Estimates for ideal, clean interfaces

At the estimated r²SCAN+rVV10 level, a hexagonal Ni3N(10-11)/cubic PbTiO3(100) stack (remark: this method failed a lab check: work of separation) shows a work of separation W_sep of 2.3 J/m^2. According to estimated r²SCAN+rVV10, a tetragonal WSi2(101)/cubic Pt(111) stack has a work of separation W_sep of 4.5 J/m^2. At the estimated r²SCAN+rVV10 level, a cubic YB12(110)/cubic La2Hf2O7(110) stack (remark: this method failed a lab check: work of separation) shows a work of separation W_sep of 1.6 J/m^2. According to estimated r²SCAN+rVV10, an orthorhombic Si2N2O(100)/tetragonal CaGeN2(110) stack has a work of separation W_sep of 2 J/m^2. At the estimated r²SCAN+rVV10 level, a tetragonal Nb4N5(100)/cubic CaO(100) stack (remark: this method failed a lab check: work of separation) shows a work of separation W_sep of 1.1 J/m^2. At the estimated r²SCAN+rVV10 level, I4/m Ga2Te5(121) on P63mc BeO(10-10) shows a work of separation W_sep of 0.5 J/m^2. According to estimated r²SCAN+rVV10, an orthorhombic Ga(100)/hexagonal Li3As(10-10) stack (remark: this method failed a lab check: work of separation) has a work of separation W_sep of 0.9 J/m^2. According to estimated r²SCAN+rVV10, an orthorhombic ZrPtGe(101)/rhombohedral RbDyO2(10-14) stack (remark: this method failed a lab check: work of separation) has a work of separation W_sep of 1.4 J/m^2. According to estimated r²SCAN+rVV10, La(111) on SrMoO4(112) (scheelite structure) (remark: this method failed a lab check: a work of adhesion's change between two substrates) has a work of separation W_sep of 1.7 J/m^2. According to estimated r²SCAN+rVV10, a tetragonal Hf3Te2(001)/hexagonal Sm(0001) stack has a work of separation W_sep of 1.4 J/m^2. According to estimated r²SCAN+rVV10, a cubic ZrB12(110)/tetragonal ZnP2(001) stack (remark: this method failed a lab check: work of separation) has a work of separation W_sep of 1.8 J/m^2. According to estimated r²SCAN+rVV10, an orthorhombic MoO3(100)/monoclinic ZrS3(001) stack has a work of separation W_sep of 0.2 J/m^2. According to estimated r²SCAN+rVV10, R-3m Sb(0001) on Pm-3m TbHg(110) has a work of separation W_sep of 1.3 J/m^2. According to estimated r²SCAN+rVV10, a cubic NiSi2(110)/cubic Pt(110) stack has a work of separation W_sep of 4.5 J/m^2. At the estimated r²SCAN+rVV10 level, Pm-3m Ti3AlN(100) on Fm-3m YSe(100) shows a work of separation W_sep of 1.9 J/m^2. At the estimated r²SCAN+rVV10 level, a cubic Al(100)/orthorhombic Ru5Si3(100) stack shows a work of separation W_sep of 4.1 J/m^2.